Estimates, from a fitted model

# ML-estimated dielectric constant ε_∞; ML-estimated Young modulus [GPa]; ML-estimated band gap E_g [eV]; ML-estimated energy of formation [eV/atom]; ML-estimated Debye temperature [K]
Si₃As₄, 11.8, 80, 1.10, -0.12, 322
NaSb₂O₅, 3.58, 156, 3.31, -1.72, 451
LuO₄Sb, 3.82, 185, 4.20, -2.67, 407
Ba₂Nd₁₂Cd₂O₂₂, 4.32, 145, 4.34, -3.38, 367
Cu₀.₅₀₂₅Co₀.₁₆₇₅Se₂, 13.3, 54, 0.86, -0.15, 232
Mn₄Al₆GeO₂₄, 3.87, 86, 2.26, -2.23, 471
Al0.64In0.117Ga0.013Co0.23As [P63mc], 11.0, 94, 1.13, -0.43, 321
K₂EuSnS₄, 4.26, 35.7, 2.19, -1.47, 209
Yb₂Cr₃O₁₂, 3.96, 64, 2.11, -2.34, 307
SrMg₃F₈, 1.87, 97, 11.09, -3.96, 481
Ba₂Cu₂Fe₁₂O₂₂, 5.5, 153, 1.84, -1.82, 467
GeNi(PO₃)₂, 3.13, 125, 4.23, -1.99, 487
La₂Mo₂Se₀.₀₅O₆.₉₅, 5.8, 168, 0.55, -2.88, 427
Zn₃C₂F₁₄, 1.95, 45.9, 8.33, -2.36, 325
HgSc₂S₄, 6.8, 70, 1.68, -1.62, 255
Zn0.87Cd0.13S, 5.1, 81, 3.34, -1.01, 319
Ba₂Dy₁₂Mg₂O₂₂, 3.89, 185, 5.23, -3.70, 412
SrCaFePbO₅, 5.2, 139, 1.73, -2.24, 370
RbFeWMoO₈, 3.63, 49.3, 2.27, -2.04, 257
Ho₂ScNbO₇, 4.41, 210, 3.90, -3.66, 476
Eu₃Dy₂Mg₆As₆P₂, 9.2, 92, 0.96, -1.21, 289
NaCaF₃, 1.89, 78, 10.81, -3.72, 465
Ca₁.₈₃Cu₁.₃Nb₀.₇O₆.₃₉, 4.99, 125, 1.75, -2.26, 440
CsCo(MoO4)2, 3.58, 42.9, 2.22, -1.94, 251